A fitted model's guesses (not first-principles results):

With ML-r2SCAN, we obtain for Na3Re4O16P3 (space group P-43m, No. 215) a predicted energy gap of 0.45 eV.